Estimated by a model fitted to DFT

Task: estimate the ML-estimated r2SCAN+rVV10 result for Ca(001)/α-MoB-structured MoB(112) (remark: this method has passed no lab check, and failed one on pairs that react).
Answer: work of separation 2.41 J/m2

Task: estimate the ML-estimated r2SCAN+rVV10 result for the cubic CaO(100)/orthorhombic SrGd<sub>2</sub>O<sub>4</sub>(001) interface.
Answer: work of separation 1.08 J/m2